ML-r2SCAN+rVV10 gives Ce(111) on SrHfO3(001) (orthorhombic perovskite structure) (remark: this method failed a lab check) an ideal work of separation (W_sep) of 1.67 J/m².
ML-r2SCAN+rVV10 gives a film of Cr (110) on PtSi (111) (remark: this method failed a lab check) an ideal work of separation (W_sep) of 3.69 J/m².
ML-r2SCAN+rVV10 gives a film of CuAu (101) on ZrC (001) (remark: this method failed a lab check) an ideal work of separation (W_sep) of 2.21 J/m².
ML-r2SCAN+rVV10 gives a film of RuAl (110) on SnO2 (110) (remark: this method failed a lab check) an ideal work of separation (W_sep) of 1.99 J/m².
ML-r2SCAN+rVV10 predicts that a film of Sr (111) on BeO (11−20) (remark: this method failed a lab check) has an ideal work of separation (W_sep) of 0.50 J/m².
ML-r2SCAN+rVV10 gives Tl(0001) on Ti-ended Ti2SC(0001) (211 MAX structure) (remark: this method failed a lab check) an ideal work of separation (W_sep) of 2.44 J/m².
ML-r2SCAN+rVV10 predicts that a film of In (101) on Sn-terminated CaSnO3 (010) (remark: this method failed a lab check) has an ideal work of separation (W_sep) of 1.15 J/m².
ML-r2SCAN+rVV10 gives a film of TiAl (101) on ZrSi2 (111) (remark: this method failed a lab check) an ideal work of separation (W_sep) of 2.95 J/m².
ML-r2SCAN+rVV10 gives a film of Ni (001) on B-terminated TiB2 (0001) (remark: this method failed a lab check) an ideal work of separation (W_sep) of 5.51 J/m².
ML-r2SCAN+rVV10 gives a film of RuAl (110) on TiC (110) (remark: this method failed a lab check) an ideal work of separation (W_sep) of 4.65 J/m².
ML-r2SCAN+rVV10 gives a film of TiN (001) on V-terminated SrVO3 (001) (remark: this method failed a lab check) an ideal work of separation (W_sep) of 2.07 J/m².
ML-r2SCAN+rVV10 predicts that a film of CuAu (101) on K-terminated KMgF3 (001) (remark: this method failed a lab check) has an ideal work of separation (W_sep) of 0.33 J/m².
ML-r2SCAN+rVV10 predicts that a film of Sn (100) on RuSi (110) (remark: this method failed a lab check) has an ideal work of separation (W_sep) of 1.75 J/m².
ML-r2SCAN+rVV10 predicts that a film of Pt (001) on B-terminated ZrB2 (0001) (remark: this method failed a lab check) has an ideal work of separation (W_sep) of 5.13 J/m².
ML-r2SCAN+rVV10 gives a film of Rh (111) on ZrSi (210) (remark: this method failed a lab check) an ideal work of separation (W_sep) of 4.61 J/m².
ML-r2SCAN+rVV10 gives Ni(001) on ZnTiO3(0001) (ilmenite structure) (remark: this method failed a lab check) an ideal work of separation (W_sep) of 1.49 J/m².
ML-r2SCAN+rVV10 predicts that a film of Sr (111) on B-terminated Ta2B (001) (remark: this method failed a lab check) has an ideal work of separation (W_sep) of 2.09 J/m².
ML-r2SCAN+rVV10 predicts that Pd(111) on LiGaO2(010) (β-NaFeO2 structure) (remark: this method failed a lab check) has an ideal work of separation (W_sep) of 1.43 J/m².
ML-r2SCAN+rVV10 gives Ru(0001) on MoSi2(001) (molybdenum disilicide structure) (remark: this method failed a lab check) an ideal work of separation (W_sep) of 4.87 J/m².
ML-r2SCAN+rVV10 gives a film of Ti (0001) on GaPO4 (01−12) (remark: this method failed a lab check) an ideal work of separation (W_sep) of 3.13 J/m².
ML-r2SCAN+rVV10 predicts that Ba(110) on SnO2(101) (rutile structure) (remark: this method failed a lab check) has an ideal work of separation (W_sep) of 2.94 J/m².
ML-r2SCAN+rVV10 gives Na(110) on TiO2(101) (rutile structure) (remark: this method failed a lab check) an ideal work of separation (W_sep) of 1.19 J/m².
ML-r2SCAN+rVV10 gives a film of Bi (0001) on OsB2 (110) (remark: this method failed a lab check) an ideal work of separation (W_sep) of 1.09 J/m².
ML-r2SCAN+rVV10 predicts that TiN(001) on YF3(111) (β-YF3 structure) (remark: this method failed a lab check) has an ideal work of separation (W_sep) of 0.88 J/m².
ML-r2SCAN+rVV10 gives a film of Cu3Au (111) on LiGaO2 (100) (remark: this method failed a lab check) an ideal work of separation (W_sep) of 1.58 J/m².
ML-r2SCAN+rVV10 gives a film of NiAl (110) on La-terminated La2SiO5 (010) (remark: this method failed a lab check) an ideal work of separation (W_sep) of 1.00 J/m².
ML-r2SCAN+rVV10 predicts that a film of Ca (111) on Si-terminated W5Si3 (110) (remark: this method failed a lab check) has an ideal work of separation (W_sep) of 2.26 J/m².
ML-r2SCAN+rVV10 gives Al(111) on Na2O(110) (antifluorite structure) (remark: this method failed a lab check) an ideal work of separation (W_sep) of 1.30 J/m².
ML-r2SCAN+rVV10 gives a film of Ni (001) on MoB2 (01−12) (remark: this method failed a lab check) an ideal work of separation (W_sep) of 4.26 J/m².
ML-r2SCAN+rVV10 gives a film of Ru (0001) on W-terminated W2B (001) (remark: this method failed a lab check) an ideal work of separation (W_sep) of 6.14 J/m².
ML-r2SCAN+rVV10 predicts that a film of Al3Sc (111) on BaF2 (111) (remark: this method failed a lab check) has an ideal work of separation (W_sep) of 0.55 J/m².
ML-r2SCAN+rVV10 gives a film of TiN (001) on α-silicon nitride-structured Si3N4 (0001) (remark: this method failed a lab check) an ideal work of separation (W_sep) of 1.91 J/m².